ML-r2SCAN predicts that amorphous SiO2/HfO2 with an oxide layer of 50% Ba and 50% Ti (remark: a learned potential made the glass; this method failed a lab check; the HfO2 is largely crystalline) has a Vth change of -0.776 V.

ML-r2SCAN gives the VNb2Ta2MgLi8O12(001) surface in P2/m, No. 10 an ionization energy of 1.56 eV.

an ML model of the study of adsorption in HSE06 (starting from r2SCAN's structures) predicts that the (01-18) surface of Rb5CuSb2 in R-3m has an E_ad of O using HSE06 of 0.25 eV.

ML-r2SCAN gives Zn9Tl2S10 in P-4m2, No. 115 a predicted energy band gap of 1.45 eV.

ML-r2SCAN with HSE06 band edges predicts that the strontium self-interstitial in strontium zinc oxide (SrZnO2) in Pmm2, No. 25 (remark: further charges may be stable) has a (1+/0) charge transition level above the VBM of 3.29 eV.

ML-r2SCAN+U predicts that a neutral oxygen vacancy in iron orthoniobate (FeNbO4) in P21/c, No. 14 (O-rich chemical potentials) has a formation energy of 3.90 eV.

ML-r2SCAN gives ScNi2Al2Si in Pmmn a plasma frequency of 4.20 eV.

ML-r2SCAN+rVV10 gives amorphous Zr44Sb22K34 (remark: a learned potential made the glass) a mass density ρ_m of 4.21 g/cm^3.

ML-r2SCAN+rVV10 with HSE06 band edges predicts that a cubic Fe(100)/tetragonal PbBrF(001) stack, fit 2 (remark: this method failed a lab check) has an electron injection barrier of 0.07 eV.

ML-r2SCAN+rVV10 gives MgRb2Se2 in Cmcm, No. 63 a hole mass of 2.21 m0.

ML-r2SCAN gives LaCrAsO in P4/nmm a modulus of rigidity (G) of 36.9 GPa.

ML-r2SCAN predicts that LiTaCoGa in F-43m has a predicted energy band gap of 1.18 eV.

ML-RPBE predicts that the InRh6Mg3(101) surface in P21/m, No. 11 has a RPBE ΔE_ads(*O) of -0.18 eV.

ML-r2SCAN predicts that a neutral Zr vacancy in CeZr7O16 in P1 (Zr-rich) has a formation energy of 14.69 eV.

ML-r2SCAN with HSE06 band edges gives a carbon-for-sulfur substitution in lanthanum(III) sulfide (La2S3) in Fddd, No. 70 (in the growth regime where the defect forms most readily) (remark: further charges may be stable) a ΔH_f (E_F = E_VBM + E_g/2) of 3.49 eV.

ML-r2SCAN gives AlGaAu2Sr in P4/nmm, No. 129 a plasma frequency of 5.09 eV.